crystal & functional & remark & electron barrier [eV] \\
\hline
YPd3(111) [Pm-3m] on a Ba3P2O8(0001) [R-3m] substrate, coincidence cell 2 & ML-r2SCAN+rVV10 with HSE06 band edges & this method failed a lab check & 2.8 \\
Fm-3m Cu(110) on P63/mmc BaNiO3(10-10) & ML-r2SCAN+rVV10 with HSE06 band edges & this method failed a lab check & 0.5 \\
NbAu2(10-10) [P6/mmm] on a La2SiO5(10-1) [P21/c] substrate & ML-r2SCAN+rVV10 with HSE06 band edges & this method failed a lab check & 1.8 \\
Ag(111) [Fm-3m] on a CuBSe2(110) [I-42d] substrate & ML-r2SCAN+rVV10 with HSE06 band edges & this method failed a lab check & 1.4 \\
P213 PtAl(100) on P-3m1 CaMg2Bi2(0001) & ML-r2SCAN+rVV10 with HSE06 band edges & this method failed a lab check & 0.8 \\
I41/amd YSi2(101) on F-43m BeTe(110) & ML-r2SCAN+rVV10 with HSE06 band edges & this method failed a lab check & 1.4 \\
Pt(100) [Fm-3m] on a SiC2N4(110) [Pn-3m] substrate & ML-r2SCAN+rVV10 with HSE06 band edges & this method failed a lab check & 3.4 \\
Ca(111) [Fm-3m] on a SnSe(100) [Pnma] substrate & ML-r2SCAN+rVV10 with HSE06 band edges & this method failed a lab check & 0.0 \\
TaMoN(001) [P4/nmm] on a La2SiO5(010) [P21/c] substrate & ML-r2SCAN+rVV10 with HSE06 band edges & this method failed a lab check & 1.5 \\
Cu(111) [Fm-3m] on a V2O5(001) [P21/m] substrate & ML-r2SCAN+rVV10 with HSE06 band edges & this method failed a lab check & 0.3 \\
CoSi2(111) [Fm-3m] on a BaTe3(100) [P-421m] substrate & ML-r2SCAN+rVV10 with HSE06 band edges & this method failed a lab check & 0.8 \\
InTe(111) [Fm-3m] on an AlSb(110) [F-43m] substrate & ML-r2SCAN+rVV10 with HSE06 band edges & this method failed a lab check & 1.1 \\